# Estimates from a network trained on simulations for possibly hypothetical materials

Calculations on Rb3VO3Se (R3c) with ML-r2SCAN shifted to the HSE06 gap yield a refractive index at 589 nm of 1.88. With ML-r2SCAN+rVV10 shifted to the HSE06 gap, we obtain for NaLi4Nb4Tl7S16 (Cm) a refractive index at 589 nm of 2.68.